Rough figures, taken from calculations and perturbed at random.

For a Mg atom occupying a Hf lattice site in monoclinic HfO2 (P21/c, #14), the metastable transition level above valence band (0/-1) expected from approximate PBE0 is 1.9 eV.
As for W on Hf's site next to a vacancy of O in monoclinic HfO2 (P21/c) (remark: some electrons of W_Hf–v_O(-3) may be the host's own), the binding energy (positive if they attract) (W_Hf(-1) + v_O(-2) → W_Hf–v_O(-3)) with approximate DFT-HSE06 comes out at 2.6 eV.
For the electron barrier for an amorphous Ga0.8Al0.2O1.5 gate dielectric on GaAs (remark: a learned potential made the glass; this method failed its lab check), the approximate r2SCAN with hybrid band edges value is about -0.50 eV.
The approximate DFT-r2SCAN functional places the segregation energy (from the interior of Si) for the GaP/Si(001) heterojunction with Cu incorporated interstitially at the interface (0.84×10¹⁴ per cm²) at about 0.1 eV.
Within the approximate HSE06 + SOC approximation, the hole barrier from the first layer into the second for Ge0.90625Sn0.09375/Zn0.5Cd0.5S0.25Se0.75 on In0.6875Al0.3125P(110) takes the value 1.6 eV.
Entry for InP/Hg0.25Mg0.75S0.0625Se0.9375 on InP(110) (remark: this method failed a lab check: barrier for electrons): approximate HSE06 + SOC electron barrier from the first layer into the second = about 0.11 eV.
